Estimates for ideal, clean interfaces

Al(111)/TeO2(101) by ML-r²SCAN+rVV10 (remark: this method failed a lab check: a work of adhesion's change between two substrates) -> ideal work of separation 2.55 J m-2
P63/mmc NiSb(10-10) on R-3c CaCO3(10-11) by ML-r²SCAN+rVV10 (remark: this method failed a lab check: work of separation) -> ideal work of separation 0.27 J m-2
WC(10-10) (P-6m2) on a Mg(10-10) (P63/mmc) substrate by ML-r²SCAN+rVV10 -> ideal work of separation 2.51 J m-2
AlAs(110) (F-43m) on an OsSi(110) (P213) substrate by ML-r²SCAN+rVV10 -> ideal work of separation 2.01 J m-2
F-43m YPtSb(110) on Pmn21 Ag3PS4(100) by ML-r²SCAN+rVV10 -> ideal work of separation 1.37 J m-2
Tl(0001)/MgWO4(−111) by ML-r²SCAN+rVV10 (remark: this method failed a lab check: a work of adhesion's change between two substrates) -> ideal work of separation 0.4 J m-2
Lu2O3(110) (Ia-3) on a SrZrN2(10-14) (R-3m) substrate by ML-r²SCAN+rVV10 -> ideal work of separation 1.66 J m-2
P4/mmm MnPt(110) on Fm-3m Pt(111) by ML-r²SCAN+rVV10 -> ideal work of separation 4.29 J m-2